Surrogate-model predictions

4H-SiC, complex of a germanium substitutional on silicon and an indium substitutional on carbon by ML-hybrid DFT (HSE06) => binding energy Eb (> 0 is attractive) for Ge_Si× + In_C• -> (Ge_Si-In_C)• 0.1 eV
monoclinic ZrO2 (P21/c), complex of a boron substitutional on zirconium and a hafnium substitutional on zirconium by ML-predicted hybrid DFT (HSE06) => binding energy Eb (> 0 is attractive) for B_Zr′′ + Hf_Zr× -> (B_Zr-Hf_Zr)′′ 0.06 eV
alpha-Al2O3, complex of a rhenium substitutional on aluminum and an yttrium substitutional on aluminum by ML-predicted hybrid DFT (HSE06) => binding energy Eb (> 0 is attractive) for Re_Al′ + Y_Al× -> (Re_Al-Y_Al)′ 0.42 eV
Si, complex of a substitutional tin dopant and beryllium in an interstitial position by estimated hybrid DFT (HSE06) (remark: shallow levels aren't counted) => transition level (0/2+) above Ev 0.47 eV
polar orthorhombic HfO2 (Pca21), complex of a tin substitutional on hafnium and nitrogen in an interstitial position by ML-hybrid DFT (HSE06) (remark: shallow levels aren't counted) => triple donor level (2+/3+) above Ev 1.37 eV
wurtzite AlN (P63mc), Ca on Al's site next to Te on N's site by ML-estimated hybrid DFT (HSE06) (remark: shallow levels aren't counted) => triple donor level (2+/3+) above Ev 0.58 eV
GaN, complex of a hafnium substitutional on gallium and a tin substitutional on gallium by estimated hybrid DFT (HSE06) => binding energy Eb (> 0 is attractive) for Hf_Ga• + Sn_Ga• + 2 e⁻ -> (Hf_Ga-Sn_Ga)× -0.31 eV
diamond-cubic Ge (Fd-3m), Ga on Ge's site next to interstitial N by surrogate hybrid DFT (HSE06) (remark: shallow levels aren't counted) => acceptor level (-/0) below Ec 0.05 eV
diamond (C), complex of a substitutional tin dopant and chromium in an interstitial position by surrogate hybrid DFT (HSE06) => binding energy Eb (> 0 is attractive) for neutral defects 1.32 eV
c-BN, complex of a zirconium substitutional on boron and carbon in an interstitial position by surrogate hybrid DFT (HSE06) => binding energy Eb (> 0 is attractive) for neutral defects 2.98 eV
rhombohedral TaLiO3, migration of the sodium interstitial, singly positive by ML-predicted DFT (r2SCAN) => migration barrier 1.71 eV
GaAs, complex of a sulfur substitutional on arsenic and beryllium in an interstitial position by surrogate hybrid DFT (HSE06) (remark: shallow levels aren't counted) => transition level (+/3+) above Ev 0.4 eV
Al, migration of the Ti_Al–Vac_Al pair by ML-DFT (r2SCAN) => migration barrier 1.58 eV
zircon-type HfSiO4, complex of a molybdenum substitutional on silicon and a phosphorus substitutional on silicon by ML-hybrid DFT (HSE06) => binding energy Eb (> 0 is attractive) for Mo_Si′′ + P_Si′′′ -> (Mo_Si-P_Si)′′′′′ -0.35 eV
bixbyite In2O3 (Ia-3), S on O's site next to interstitial Co by ML-estimated hybrid DFT (HSE06) (remark: shallow levels aren't counted) => transition level (4+/5+) below Ec 2.14 eV
zinc-blende SiGe, complex of an antimony substitutional on silicon and a tungsten substitutional on germanium, chemically ordered alloy by ML-hybrid DFT (HSE06) (remark: shallow levels aren't counted) => donor level (0/+) above Ev 0.96 eV